Calculated results with some random noise added

We ran approximate HSE on the complex formed by Nb at the Hf position and a missing O atom in monoclinic HfO₂ and found that its complex binding energy (energy released on pairing) for (Nb_Hf–v_O)⁻ formed from Nb_Hf⁻ + v_O⁰ is 0.4 eV.